Estimated by a model fitted to DFT

surrogate r2SCAN+rVV10 gives the InGaO3(0001)/chromium tribromide (0001) interface a work of separation of 0.3 J/m².

surrogate r2SCAN+rVV10 gives Pbcn Mo2C(101) on Pm-3m CoAl(111) a work of separation of 5.1 J/m².